Estimates for ideal, clean interfaces

Compound, Functional, Remark, Work of separation W_sep [J/m^2]
Tl(0001)/Li2O(111) (antifluorite type), ML-predicted r²SCAN+rVV10, this method failed a lab check: a work of adhesion's change between two substrates, 0.39
Cmcm CaSO4(100) on Cmc21 Ag2GeS3(100), ML-predicted r²SCAN+rVV10, -, 0.26
ZrSiSe(001)/Pd16S7(110), ML-predicted r²SCAN+rVV10, -, 1.2
SnF3(110)/RuSb2(110), ML-predicted r²SCAN+rVV10, -, 0.79
Cu(110)/CuInS2(103), ML-predicted r²SCAN+rVV10, this method failed a lab check: work of separation, 1.9
Fdd2 Y3Ge5(010) on P4/mmm FePt(001), ML-predicted r²SCAN+rVV10, -, 3.35
P63/mmc Hf3Al3C5(0001) on I-42d MgGeAs2(100), ML-predicted r²SCAN+rVV10, this method failed a lab check: work of separation, 2.15
tetragonal MoO2(100)/AgGaS2(110), ML-predicted r²SCAN+rVV10, this method failed a lab check: work of separation, 0.92
SrMoO4(001)/TbN(100), ML-predicted r²SCAN+rVV10, -, 0.91
Re(10-10)/SnO(001), ML-predicted r²SCAN+rVV10, this method failed a lab check: work of separation, 1.45
NdGa2(0001)/TiSb2(112), ML-predicted r²SCAN+rVV10, -, 2.32
TaAs(001)/Zr3GeO8(001), ML-predicted r²SCAN+rVV10, this method failed a lab check: work of separation, 1.23
Au(001)/V-terminated V2AlC(0001) (211 MAX type), ML-predicted r²SCAN+rVV10, "this method has passed no lab check, and failed one on pairs that react", 4.11
CsICl2(10-11)/HfSiO4(110), ML-predicted r²SCAN+rVV10, -, 0.5
Mo(111)/YGe3(010), ML-predicted r²SCAN+rVV10, -, 4
ScAl3(100)/FeRh(110), ML-predicted r²SCAN+rVV10, -, 3.62
PdTe(10-10)/LaScO3(100), ML-predicted r²SCAN+rVV10, this method failed a lab check: work of separation, 0.71
TaP(001)/YPO4(110), ML-predicted r²SCAN+rVV10, this method failed a lab check: work of separation, 1.61
TaN(11-20) [P-6m2]/Ni3C(01-12), ML-predicted r²SCAN+rVV10, -, 4
I4/mcm Mo5Si3(110) on Pm-3m LaMg(111), ML-predicted r²SCAN+rVV10, -, 2.71
Mo(111)/YH2(111), ML-predicted r²SCAN+rVV10, -, 2.34
CuAu(101) on TiO2(001) (brookite structure), ML-predicted r²SCAN+rVV10, this method failed a lab check: a work of adhesion's change between two substrates, 0.81
P63/mmc Ru(0001) on P4/mmm FePd(101), ML-predicted r²SCAN+rVV10, -, 4.67
SrPd2(111)/Hf3Ge2(110), ML-predicted r²SCAN+rVV10, -, 2.9